This document contains no calculations or measurements, only machine-learned estimates of what each named method would give. Some random noise has been added.

Applied to an interstitial Sc atom at the SiGe(110) face beneath a layer of Hf₅Ge₃ (remark: an idealized interface), surrogate r2SCAN gives the dopant segregation energy (positive if the dopant prefers the semiconductor interior to every interface site) as about -2.3 eV.
The short answer is that the surrogate r2SCAN bulk-to-interface transfer energy (dopant energy at the best interface site minus that in the semiconductor) for a single Cr interstitial at the interface of Ti₃Au on silicon(100) (remark: an idealized interface) is about -2.4 eV.
The surrogate r2SCAN result for the bulk-to-interface transfer energy (dopant energy at the best interface site minus that in the semiconductor) of a single Al atom replacing Si at the junction of barium and SiGe(110) (remark: an idealized interface) is about -0.9 eV.
Surrogate r2SCAN segregation energy (final minus initial energy as the dopant leaves the semiconductor interior for the best interface site) for a single Cl interstitial placed at the aluminum-on-silicon(111) interface (remark: an idealized interface): about -3.6 eV.
Turning to Al at a site normally held by Ge at the buried interface of ZrNi₂Ga-covered germanium(110) (remark: an idealized interface), the surrogate r2SCAN segregation energy (dopant energy at the best interface site minus that inside the semiconductor) amounts to -1.4 eV.
Within surrogate r2SCAN, the segregation energy (final minus initial energy as the dopant leaves the semiconductor interior for the best interface site) for the amorphous Y₀.₈Sr₀.₂O₁.₄/silicon(100) heterointerface hosting substitutional S on the Si site (remark: an idealized interface; a learned potential made the glass) comes to -0.99 eV.
Estimated dopant segregation energy for YPd₃ on silicon(100) with the Bi-on-Si substitution at the interface (remark: an idealized interface) (surrogate r2SCAN): about -1.6 eV.
Here the best-site segregation energy for interstitial Fe at the junction of dinickel silicide and germanium(111) (remark: an idealized interface) is given by surrogate r2SCAN as -2.77 eV.
For reference, the surrogate r2SCAN segregation energy (energy change on moving the dopant from inside the semiconductor to its most stable interface site) for an extra Al atom between lattice sites at the interface that SiGe(100) forms with yttrium arsenide (remark: an idealized interface) is about -1.7 eV.
[surrogate r2SCAN] The interface segregation energy (referenced to the dopant inside the semiconductor, negative if the best interface site attracts it) for one As atom in place of a host Si atom at the interface between hafnium (hcp) and SiGe(100) (remark: an idealized interface) is -1.28 eV.
The surrogate r2SCAN data give the solute segregation energy (energy with the dopant at its preferred interface site less that with it in the semiconductor) for an extra Ag atom between lattice sites at the interface between cadmium (hcp) and silicon(100) (remark: an idealized interface) as -2.47 eV.
The surrogate r2SCAN data give the interfacial segregation energy (energy at the preferred interface site, taking the semiconductor interior as zero) for In at a site normally held by Si where LaCu₂ (relaxed from COD 1524225) meets silicon(100) (remark: an idealized interface) as about -1.7 eV.
Estimated interfacial segregation energy for a single Na interstitial at the ytterbium/germanium(110) interface (remark: an idealized interface) (surrogate r2SCAN): about -1.9 eV.
